Nb2Ir2SnSi [Pm, #6] by ML-DFT (r2SCAN) => average LTC at 300 K excluding isotope scattering, from r2SCAN Boltzmann transport calculations 20.3 W/m-K
PdPt2P(110) slab [Cmcm, #63] by ML-DFT (r2SCAN) => vacuum work function 5.01 eV
FeSbO3 [R3m, #160] by ML-r²SCAN+U => compression modulus 92 GPa
KNa10LiGa4F24 [I41/amd] by ML-DFT (r2SCAN) => ΔHf -3.06 eV atom⁻¹
SrCoN2 [P-1] by ML-hybrid DFT (HSE06) => estimated band gap Eg 1.12 eV
amorphous Sb55Sn40Ga5 oxide by ML-DFT (r2SCAN) (remark: a learned potential made the glass) => static dielectric constant ε0 14.5
Pr5V10Si7Ge3 [Fmm2] by ML-DFT (r2SCAN) => shear elastic modulus 75 GPa
MgGd4O7 [C2/c, #15] by ML-DFT (r2SCAN) => effective mass of a hole (m*h) 3.13 m_0